Surrogate-model predictions

LiAlSi (100) on top of LaSeF (101̄0)
functional: ML-predicted r2SCAN+rVV10
work of separation: 1.14 J/m²

Ag (001) on a bismite-structured Bi₂O₃ (010) substrate
functional: ML-predicted r2SCAN+rVV10
remark: this method failed a lab check: a work of adhesion's change between two substrates
work of separation: 0.67 J/m²

Zr₂Se (100) on top of TbZn (110)
functional: ML-predicted r2SCAN+rVV10
work of separation: 1.95 J/m²

AlInP₂ (100) [zincblende (110)] on top of SrTiN₂ (001)
functional: ML-predicted r2SCAN+rVV10
work of separation: 0.87 J/m²

FePd (101) on top of CdAs₂ (100)
functional: ML-predicted r2SCAN+rVV10
remark: this method failed a lab check: work of separation
work of separation: 1.73 J/m²

Cd (0001) on top of Fe₃Si (111)
functional: ML-predicted r2SCAN+rVV10
work of separation: 2.07 J/m²

Pd (100) on top of Ag (110)
functional: ML-predicted r2SCAN+rVV10
work of separation: 3.06 J/m²

FePt (001) on top of FeAl₃Si₂ (100)
functional: ML-predicted r2SCAN+rVV10
work of separation: 4.25 J/m²

Zr₅Al₃C (0001) on top of Li₃P (101̄0)
functional: ML-predicted r2SCAN+rVV10
remark: this method failed a lab check: work of separation
work of separation: 1.78 J/m²

PdAs₂ (110) on top of PtGe₂ (010)
functional: ML-predicted r2SCAN+rVV10
work of separation: 1.95 J/m²

InGaAs₂ (100) [zincblende (110)] on top of NiFe₂O₄ (100) [spinel (110)]
functional: ML-predicted r2SCAN+rVV10
work of separation: 1.48 J/m²

Cs (110) on top of AlTi₄N₃ (0001)
functional: ML-predicted r2SCAN+rVV10
work of separation: 0.91 J/m²

InBi (001) on top of TiSi (210)
functional: ML-predicted r2SCAN+rVV10
work of separation: 0.93 J/m²

CaSe (100) on top of LuPO₄ (110)
functional: ML-predicted r2SCAN+rVV10
work of separation: 0.55 J/m²

WSi₂ (001) on top of MgSe₂ (100)
functional: ML-predicted r2SCAN+rVV10
remark: this method failed a lab check: work of separation
work of separation: 1.24 J/m²

IrSi (011) on top of Pt₂Ge (101̄0)
functional: ML-predicted r2SCAN+rVV10
work of separation: 2.97 J/m²

Cr₅B₃ (101) on top of Si₃Ge (110) [diamond structure (100)]
functional: ML-predicted r2SCAN+rVV10
remark: this method failed a lab check: work of separation
work of separation: 3.92 J/m²

hexagonal La (0001) on top of Ni₃B (010)
functional: ML-predicted r2SCAN+rVV10
work of separation: 3.97 J/m²

Ac (100) on top of ScF₃ (110)
functional: ML-predicted r2SCAN+rVV10
remark: this method failed a lab check: work of separation
work of separation: 0.78 J/m²

FeNi₃ (100) on top of Pt₂Te₃ (0001)
functional: ML-predicted r2SCAN+rVV10
work of separation: 1.93 J/m²

ScNiBi (110) on top of Li₃NbO₄ (110)
functional: ML-predicted r2SCAN+rVV10
work of separation: 0.81 J/m²

V₃S (110) on top of BaSe (100)
functional: ML-predicted r2SCAN+rVV10
remark: this method failed a lab check: work of separation
work of separation: 0.87 J/m²

Au (100) on top of PdGe (011)
functional: ML-predicted r2SCAN+rVV10
work of separation: 2.25 J/m²

Pd₇Se₄ (010) on top of PdSi (101)
functional: ML-predicted r2SCAN+rVV10
work of separation: 2.4 J/m²